Estimates, from a fitted model

For each compound: ML-estimated elastic constant c44 [GPa]; ML-estimated thermal conductivity λ [W/(m K)]; ML-estimated enthalpy of formation [eV/atom]
ZnMg0.71Nb0.29O3, 71 3.14 -2.3
Sr(HO)2, 12.0 8.1 -2.0
Cd0.75Mn0.25Br2, 7.5 0.97 -1.1
MnP2, 113 13.6 -0.46
K2.76Cs0.24NaCr2O8 (P-3m1), 14.8 1.71 -2.1
LuCo2B2C, 60 24.0 -0.49
CuP4, 53 6.1 -0.15
Co2O3, 132 17.2 -1.3
Ni2.43Fe0.47Ca0.12Ga1.98Si1.56Ge1.44O12 (Ia-3d), 83 3.95 -2.2
Nb2Si, 128 27.5 -0.61
N0.99Ni0.01, 0.67 1.89 0.14
TbAl3, 68 37.5 -0.46
BaNaF3, 28.7 2.69 -3.7
CsPt3, 18.3 13.9 -0.11
CaTaNi, 35.8 15.1 -0.11
AgZn2, 36.1 106 -0.07
RbCu3, 7.8 51 0.10
P2S3, 11.6 2.91 -0.25
NbCoPt (Fm-3m), 123 19.2 -0.42
In50N2, 8.9 26.0 -0.01
TaTiV, 39.1 15.5 -0.03
Gd2B5F21, 15.4 2.97 -3.5
Rb2TiF6, 12.6 1.65 -3.4
Cr0.73Re0.27O2, 120 10.3 -2.1
LiNi0.35Fe0.0225B0.1275Co0.5O2, 58 4.64 -1.8
NbCrV, 51 33.2 -0.04
MgSe2, 32.4 2.87 -1.0
ReGa2, 92 14.7 -0.18
HoCo2Ge2C, 66 12.7 -0.46
CsO3, 4.01 0.85 -0.68
CoClF, 12.1 3.44 -1.7
NbHgBr6, 9.5 0.60 -0.9